Approximate values from a learned model for possibly hypothetical materials:

Q: What does ML-DFT (r2SCAN) give for double perovskite LiLa2SbO6 (at 300 K)?
A: The κ_lat without phonon-isotope scattering is 2.59 W/(m·K).

Task: estimate the ML-r2SCAN+U result for Ni2Se3O8 (C2/c, monoclinic) (at 300 K).
Answer: κ_lat without phonon-isotope scattering 3.4 W/(m·K)

Q: What does ML-DFT (r2SCAN) give for NaLi2Bi3Se6 (Cm, monoclinic) (temperature: 300)?
A: The lattice contribution to the thermal conductivity at 300 K (directional average, single isotope per element, r2SCAN + BTE) is 0.84 W/(m·K).

Task: estimate the ML-DFT (r2SCAN) result for Cs10K2BaTi4In2O18 (P21/c, monoclinic).
Answer: lattice contribution to the thermal conductivity at 300 K (directional average, single isotope per element, r2SCAN + BTE) 0.53 W/(m·K)

Q: What does ML-DFT (r2SCAN) give for Mn2Al6O5(BO3)4 (Cm, monoclinic) (at 300 K)?
A: The κ_lat without phonon-isotope scattering is 7.0 W/(m·K).

Q: What does ML-r2SCAN+rVV10 give for ordered KGa0.5Al0.5Se2 (C2/c, monoclinic)?
A: The lattice contribution to the thermal conductivity at 300 K (directional average, single isotope per element, r2SCAN + BTE) is 0.54 W/(m·K).

Q: What does ML-DFT (r2SCAN) give for Mg2Al3Zn6Cu4BSe16 (P-1) (temperature: 300)?
A: The lattice contribution to the thermal conductivity at 300 K (directional average, single isotope per element, r2SCAN + BTE) is 2.98 W/(m·K).

Task: estimate the ML-DFT (r2SCAN) result for ordered TaTeSe1.5S1.5Au3 (R3m, rhombohedral) (at 300 K).
Answer: κ_lat without phonon-isotope scattering 1.08 W/(m·K)

Q: What does ML-r2SCAN+rVV10 give for La3Y3Zr2S14 (P-1, triclinic)?
A: The lattice contribution to the thermal conductivity at 300 K (directional average, single isotope per element, r2SCAN + BTE) is 2.30 W/(m·K).

Task: estimate the ML-r2SCAN+U result for ZnMg2O6 (P-31m, trigonal) (at 300 K).
Answer: κ_lat without phonon-isotope scattering 11.2 W/(m·K)

Q: What does ML-DFT (r2SCAN) give for LuInS3 (P63cm, hexagonal) (at 300 K)?
A: The κ_lat without phonon-isotope scattering is 4.5 W/(m·K).

Q: What does ML-DFT (r2SCAN) give for CaZn3O4 (Cmmm) (at 300 K)?
A: The κ_lat without phonon-isotope scattering is 4.5 W/(m·K).

Task: estimate the ML-DFT (r2SCAN) result for SrZnOS (Cmcm, orthorhombic) (at 300 K).
Answer: κ_lat without phonon-isotope scattering 3.4 W/(m·K)

Task: estimate the ML-DFT (r2SCAN) result for CaY4Ti2S11 (Cm, monoclinic) (at 300 K).
Answer: κ_lat without phonon-isotope scattering 1.60 W/(m·K)

Q: What does ML-DFT (r2SCAN) give for SrCuAs2O7 (P-1, triclinic) (at 300 K)?
A: The κ_lat without phonon-isotope scattering is 2.15 W/(m·K).

Task: estimate the ML-r2SCAN+rVV10 result for Ca5As2OSe (P-1, triclinic) (at 300 K).
Answer: κ_lat without phonon-isotope scattering 1.75 W/(m·K)

Q: What does ML-DFT (r2SCAN) give for La2SiO4(ZrO3) (P1, triclinic) (at 300 K)?
A: The κ_lat without phonon-isotope scattering is 2.09 W/(m·K).

Task: estimate the ML-DFT (r2SCAN) result for Al2Se2S (C2/m, monoclinic).
Answer: lattice contribution to the thermal conductivity at 300 K (directional average, single isotope per element, r2SCAN + BTE) 5.0 W/(m·K)

Task: estimate the ML-DFT (r2SCAN) result for Zn2MgF6 (Immm, orthorhombic) (at 300 K).
Answer: κ_lat without phonon-isotope scattering 5.6 W/(m·K)

Task: estimate the ML-DFT (r2SCAN) result for Zr2O(AsO4)2 (C2/m, monoclinic) (at 300 K).
Answer: κ_lat without phonon-isotope scattering 3.3 W/(m·K)

Q: What does ML-r2SCAN+rVV10 give for YBi3Te6 (C2/m, monoclinic) (temperature: 300)?
A: The lattice contribution to the thermal conductivity at 300 K (directional average, single isotope per element, r2SCAN + BTE) is 1.29 W/(m·K).

Q: What does ML-DFT (r2SCAN) give for Sr7PrLu7As8O10 (P63mc, hexagonal) (at 300 K)?
A: The κ_lat without phonon-isotope scattering is 2.96 W/(m·K).

Task: estimate the ML-r2SCAN+rVV10 result for K6Cu3SnP10 (P-421m).
Answer: lattice contribution to the thermal conductivity at 300 K (directional average, single isotope per element, r2SCAN + BTE) 0.70 W/(m·K)

Task: estimate the ML-DFT (r2SCAN) result for C10H14N8O5 (Pmmn) (at 300 K).
Answer: κ_lat without phonon-isotope scattering 2.20 W/(m·K)

Task: estimate the ML-r2SCAN+U result for Ni2CoSbO6 (P1, triclinic) (at 300 K).
Answer: κ_lat without phonon-isotope scattering 10.8 W/(m·K)

Task: estimate the ML-r2SCAN+U result for SrMnP4O12 (C2/c) (at 300 K).
Answer: κ_lat without phonon-isotope scattering 1.01 W/(m·K)

Task: estimate the ML-DFT (r2SCAN) result for hexagonal Al4SiC4 (at 300 K).
Answer: κ_lat without phonon-isotope scattering 27.3 W/(m·K)

Q: What does ML-DFT (r2SCAN) give for LaAlO3 (Pm-3m) (temperature: 300)?
A: The lattice contribution to the thermal conductivity at 300 K (directional average, single isotope per element, r2SCAN + BTE) is 15.0 W/(m·K).

Q: What does ML-r2SCAN+rVV10 give for Ca3Ga2As4 (C2/c, monoclinic)?
A: The lattice contribution to the thermal conductivity at 300 K (directional average, single isotope per element, r2SCAN + BTE) is 1.77 W/(m·K).

Q: What does ML-DFT (r2SCAN) give for La3(SO6)(BO3) (P63, hexagonal) (at 300 K)?
A: The κ_lat without phonon-isotope scattering is 2.29 W/(m·K).

Q: What does ML-r2SCAN+rVV10 give for Sn3Ir4Se21I12 (R-3c, rhombohedral) (at 300 K)?
A: The κ_lat without phonon-isotope scattering is 0.66 W/(m·K).

Task: estimate the ML-r2SCAN+rVV10 result for NaZn2InTe4 (I-42m) (at 300 K).
Answer: κ_lat without phonon-isotope scattering 2.01 W/(m·K)